Surrogate-model predictions

{"compound": "Cmcm CrB(010) on Fm-3m Ir(111)", "method": "estimated r2SCAN+rVV10", "work of separation (WoS) [J/m^2]": 5.64}
{"compound": "Ta3B2(100) on a NiSb2(010) substrate", "method": "estimated r2SCAN+rVV10", "work of separation (WoS) [J/m^2]": 2.89}